{"compound": "crystalline Zn3Zr electrode on Al2O3", "method": "ML-r²SCAN", "remark": "a learned potential made the glass", "unrelaxed work of separation [J/m²]": 2.02}
{"compound": "amorphous Hf0.57Sc0.2Zr0.12Al0.11O1.845", "method": "ML-r2SCAN with HSE06's shift", "remark": "a learned potential made the glass; this method failed a lab check", "predicted Tauc gap [eV]": 5.41}
{"compound": "Mg3Pd12Cu", "space_group": "P4/mmm", "method": "ML-r²SCAN", "mean linear thermal expansion at 300 K [ppm/K]": 13.4}
{"compound": "Ti(IO3)2F2", "space_group": "P21", "system": "S_F center", "method": "ML-HSE06", "remark": "further charges may be stable", "transition level above valence band (0/-1) [eV]": 2.50}
{"compound": "Sr2NF", "space_group": "Fd-3m", "system": "C on N's site", "method": "ML-r2SCAN with HSE06 band edges", "remark": "further charges may be stable", "transition level above valence band (0/-1) [eV]": 1.97}
{"compound": "YAl3C3", "space_group": "P63/mmc", "method": "ML-r²SCAN", "shear modulus [GPa]": 149}
{"compound": "LiCo2Ni8", "space_group": "C2/m", "method": "ML-r²SCAN", "bulk modulus [GPa]": 192}
{"compound": "Al3Sc(111) on Y2O3(110) (bixbyite structure)", "method": "ML-r2SCAN+rVV10", "remark": "this method failed a lab check", "work of separation [J/m²]": 1.22}
{"compound": "VTe2/single-layer arsenene", "method": "ML-r2SCAN+rVV10 with HSE06 band edges", "remark": "this method failed a lab check", "electron barrier [eV]": 1.19}
{"compound": "SrCa3GeF12", "space_group": "C2/m", "method": "ML-r²SCAN", "electron effective mass [electron masses]": 0.73}
{"compound": "NiPrO(AsO4)", "space_group": "C2/c", "method": "ML-r2SCAN+U+rVV10", "formation energy [eV per atom]": -2.22}
{"compound": "K5Be2Fe5O12", "space_group": "C2", "method": "ML-r2SCAN+U", "predicted band gap [eV]": 2.85}
{"compound": "Ca3Ni2Pt3", "space_group": "Cmcm", "system": "(010) surface", "method": "ML-RPBE", "adsorption energy of CO by RPBE [eV]": -1.60}
{"compound": "AgMg on amorphous ZrO2", "method": "ML-r²SCAN", "remark": "a learned potential made the glass", "unrelaxed work of separation [J/m²]": 1.92}
{"compound": "Mn3FeNi6", "space_group": "P4/mmm", "system": "(110) surface", "method": "ML-RPBE", "adsorption energy of O by RPBE [eV]": -0.55}
{"compound": "P41212 TeO2(110) on Fm-3m Co2MnGe(110)", "method": "ML-r2SCAN+rVV10", "remark": "this method failed a lab check", "work of separation [J/m²]": 1.44}
{"compound": "Pr2NiCoO6", "space_group": "P21/c", "method": "ML-r2SCAN+U", "shear modulus [GPa]": 77}
{"compound": "Zr2Cu/6H-SiC (0001) interface", "method": "ML-r2SCAN with HSE06 band edges", "remark": "this method failed a lab check", "electron barrier [eV]": 0.95}
{"compound": "B1 AlN", "system": "P_N center", "method": "ML-HSE06", "remark": "further charges may be stable", "transition level above valence band (0/-1) [eV]": 5.73}
{"compound": "LaY3Ta4O16", "space_group": "C222", "method": "ML-HSE06", "electronic permittivity": 3.98}
{"compound": "melt-quenched amorphous germanium-antimony-tellurium-selenium (25 at.% Ge, 36 at.% Sb, 22 at.% Te and 17 at.% Se)", "method": "ML-r2SCAN+rVV10", "remark": "a learned potential made the glass", "density [g/cm³]": 5.57}
{"compound": "Lu(SeO3)F", "space_group": "P21/m", "system": "Cr_Lu center", "method": "ML-r2SCAN with HSE06 band edges", "remark": "further charges may be stable", "transition level above valence band (0/-1) [eV]": 3.83}
{"compound": "KPF6", "space_group": "R-3", "method": "ML-HSE06", "electronic permittivity": 1.86}
{"compound": "KHg2S5Cl3O7", "space_group": "P-1", "method": "ML-r2SCAN+rVV10", "electron effective mass [electron masses]": 3.7}
{"compound": "Ta2Al22AgIr", "space_group": "P4/nmm", "system": "neutral Ag vacancy, Ag-rich", "method": "ML-r²SCAN", "formation energy [eV]": 0.51}
{"compound": "Ra3In2Sn3S2O7", "space_group": "Cm", "system": "(100) surface", "method": "ML-r²SCAN", "ionization energy [eV]": 4.46}
{"compound": "Au3Ga2Si", "space_group": "Cmcm", "method": "ML-r²SCAN", "formation energy [eV per atom]": -0.10}
{"compound": "Sm2WO6", "space_group": "P212121", "system": "interstitial H", "method": "ML-HSE06", "remark": "further charges may be stable; 4f levels left out", "transition level above valence band (+1/0) [eV]": 3.91}
{"compound": "rhombohedral KHoS2 (10-14) grown on tetragonal MgF2 (100)", "method": "ML-r2SCAN+rVV10", "remark": "this method failed a lab check", "work of separation [J/m²]": 0.52}
{"compound": "Y5Te2N3O13", "space_group": "P-1", "system": "evaluated at temperature T = 300 K", "method": "ML-r²SCAN", "isotopically pure lattice thermal conductivity [W/(m K)]": 2.16}
{"compound": "tetragonal Sn (110) grown on tetragonal Sr4As2O (001)", "method": "ML-r2SCAN+rVV10", "remark": "this method failed a lab check", "work of separation [J/m²]": 0.86}
{"compound": "Im-3m Na(110) on P-3c1 Mg4Ta2O9(0001)", "method": "ML-r2SCAN+rVV10 with HSE06 band edges", "remark": "this method failed a lab check", "electron barrier [eV]": 0.93}